Estimated by a model fitted to DFT

| Compound | Functional | Remark | Result |
|---|---|---|---|
| D019 Ti$_3$Al (0001)/tetragonal Ba$_2$CaWO$_6$ (101) | surrogate r²SCAN+rVV10 | this method failed a lab check: work of separation | work per unit area to separate the interface into two free surfaces 1.6 J/m² |
| I4/mmm Na3PaF8(110) on Pnma MoO3(100) | surrogate r²SCAN+rVV10 | - | work per unit area to separate the interface into two free surfaces 0.2 J/m² |
| Cmcm TiSi2(010) on P63/mmc Tm(0001) | surrogate r²SCAN+rVV10 | - | work per unit area to separate the interface into two free surfaces 3.7 J/m² |
| P63/mmc Hf(0001) on P-421m AgYTe2(100) | surrogate r²SCAN+rVV10 | this method failed a lab check: work of separation | work per unit area to separate the interface into two free surfaces 2.1 J/m² |
| cubic LaZn (110)/D8m W$_5$Si$_3$ (101) | surrogate r²SCAN+rVV10 | - | work per unit area to separate the interface into two free surfaces 3 J/m² |
| P63/mmc V2AlC(0001) on Im-3m K(111) | surrogate r²SCAN+rVV10 | - | work per unit area to separate the interface into two free surfaces 1.2 J/m² |
| face-centered cubic Pd (100)/cubic GaAs (110) | surrogate r²SCAN+rVV10 | this method failed a lab check: work of separation | work per unit area to separate the interface into two free surfaces 2.9 J/m² |
| Ga(010) on Mo2N(001) (anti-anatase structure) | surrogate r²SCAN+rVV10 | this method has passed no lab check, and failed one on pairs that react | reversible work per unit area to separate the interface into two free surfaces 2.5 J/m² |
| Cr(110) on KMgF3(110) (cubic perovskite structure) | surrogate r²SCAN+rVV10 | this method failed a lab check: a work of adhesion's change between two substrates | reversible work per unit area to separate the interface into two free surfaces 0.8 J/m² |
| cubic ScB$_{12}$ (100)/orthorhombic OsP$_2$ (010) | surrogate r²SCAN+rVV10 | this method failed a lab check: work of separation | work per unit area to separate the interface into two free surfaces 3 J/m² |
| tetragonal MnGa (001)/cubic YIr$_2$ (111) | surrogate r²SCAN+rVV10 | - | work per unit area to separate the interface into two free surfaces 3.7 J/m² |
| rhombohedral Bi$_4$Se$_3$ (0001)/hexagonal Re (0001) | surrogate r²SCAN+rVV10 | - | work per unit area to separate the interface into two free surfaces 2 J/m² |
| N-ended TaN (11$\bar{2}$1) (ε-TaN structure) with a TiAl (101) overlayer | surrogate r²SCAN+rVV10 | this method has passed no lab check, and failed one on pairs that react | reversible work per unit area to separate the interface into two free surfaces 3.5 J/m² |
| tetragonal Sn (100)/CrVO4-type InVO$_4$ (011) | surrogate r²SCAN+rVV10 | this method failed a lab check: work of separation | work per unit area to separate the interface into two free surfaces 0.8 J/m² |
| tetragonal Nb$_5$Se$_4$ (100)/tetragonal Mo$_5$Si$_3$ (100) | surrogate r²SCAN+rVV10 | - | work per unit area to separate the interface into two free surfaces 1.8 J/m² |
| Fd-3m NdPt2(110) on Fd-3m ZrMo2(110) | surrogate r²SCAN+rVV10 | - | work per unit area to separate the interface into two free surfaces 4.7 J/m² |